Neural-network predictions for known or invented materials (not simulated directly).

ReTcSe₂S₂ (P1̄), interstitial Na atom, in the growth that favours it most; ML-r2SCAN with HSE06 band edges (remark: further charges may be stable); ΔHf (EF = E_VBM + Eg/2) 1.4 eV
Cd₂ZnS₃ (Imm2), Cu substituting for Zn; an ML model of the study of a defect (r2SCAN, against HSE06's band edges) (remark: further charges may be stable); defect formation energy at mid-gap under the most favorable growth conditions 0.4 eV
Ba₄Ti₃O₁₀ (Fmm2), H substituting for O, in the growth that favours it most; ML-r2SCAN with HSE06 band edges (remark: further charges may be stable); ΔHf (EF = E_VBM + Eg/2) -0.6 eV
LaAg₅F₈ (I4̄m2), Y substituting for La; an ML model of the study of a defect (r2SCAN, against HSE06's band edges) (remark: further charges may be stable); defect formation energy at mid-gap under the most favorable growth conditions 0.1 eV
cubic antiperovskite Sr₃BiN, N self-interstitial, in the growth that favours it most; ML-r2SCAN+rVV10 with HSE06 band edges (remark: further charges may be stable); ΔHf (EF = E_VBM + Eg/2) 1.4 eV
Y₂O₂S (P3̄m1), Ge substituting for S, in the growth that favours it most; ML-r2SCAN with HSE06 band edges (remark: further charges may be stable); ΔHf (EF = E_VBM + Eg/2) 2.7 eV
Sr2GeO4 (Pna21), interstitial Li; an ML model of the study of a defect (r2SCAN, against HSE06's band edges) (remark: further charges may be stable); defect formation energy at mid-gap under the most favorable growth conditions 0.0 eV
LiInSe2 (Pna21), N on Se's site, in the growth that favours it most; ML-r2SCAN+rVV10 with HSE06 band edges (remark: further charges may be stable); ΔHf (EF = E_VBM + Eg/2) 2.6 eV
SrBi₂Nb₂O₉ (Cmc2₁), interstitial H atom, in the growth that favours it most; ML-r2SCAN with HSE06 band edges (remark: further charges may be stable); ΔHf (EF = E_VBM + Eg/2) -0.2 eV
BaAgScSe₃ (P2₁/m), Ni substituting for Ba, in the growth that favours it most; ML-r2SCAN+rVV10 with HSE06 band edges (remark: further charges may be stable); ΔHf (EF = E_VBM + Eg/2) 1.4 eV
NaCdAs (P6₃mc), S substituting for As, in the growth that favours it most; ML-r2SCAN with HSE06 band edges (remark: further charges may be stable); ΔHf (EF = E_VBM + Eg/2) 0.6 eV
CaSi2O5 (P-1), Fe on Ca's site, in the growth that favours it most; ML-r2SCAN with HSE06 band edges (remark: further charges may be stable); ΔHf (EF = E_VBM + Eg/2) 1.2 eV
Sn₃TiO₈ (Immm), interstitial Mn atom; an ML model of the study of a defect (r2SCAN, against HSE06's band edges) (remark: further charges may be stable); defect formation energy at mid-gap under the most favorable growth conditions 0.0 eV
La₂NHF₂ (Ibam), Li substituting for N; an ML model of the study of a defect (r2SCAN, against HSE06's band edges) (remark: further charges may be stable); defect formation energy at mid-gap under the most favorable growth conditions 0.8 eV
K2CuAsO4 (P1), K on Cu's site, in the growth that favours it most; ML-r2SCAN with HSE06 band edges (remark: further charges may be stable); ΔHf (EF = E_VBM + Eg/2) 1.0 eV
MgBe₂S₃ (Imm2), Be-on-S antisite defect, in the growth that favours it most; ML-r2SCAN with HSE06 band edges (remark: further charges may be stable); ΔHf (EF = E_VBM + Eg/2) 2.9 eV